ML-r²SCANh predicts that Al2SSe2 [#109] has a static dielectric constant of 6.32.

ML-r²SCAN+rVV10 with HSE06 band edges gives monolayer InSe on ZrN(100) (remark: this method failed a lab check) an electron barrier of 0.26 eV.

ML-r²SCAN+rVV10 predicts that amorphous As23In3Se74 (remark: a learned potential made the glass) has a density of 4.43 g/cm³.

ML-r²SCAN+rVV10 predicts that the (0 0 1) face of Ba2TeS [#122] has a surface energy of 0.46 J/m².

ML-r2SCAN predicts that the (1 0 1) face of V2Al12Ba3GeO28 [#4] (from the bulk band edges) has an ionization potential of 7.13 eV.

ML-DD-RSH-CAM gives Li_{Ca} in titanite-type TaAlCaO5 (remark: further charges may be stable) a transition level above valence band (0/-1) of 2.17 eV.

ML-r²SCAN+rVV10 with HSE06 band edges gives N_{O} in Sc2Mo3O12 [#2] (growth conditions giving the lowest defect formation energy) (remark: further charges may be stable) a formation energy with Fermi level in mid gap of 3.70 eV.

ML-r²SCAN+rVV10 predicts that amorphous 84.4HfO2–11.6Ta2O5–4Nb2O5 (mol%) (remark: a learned potential made the glass) has a density of 8.79 g/cm³.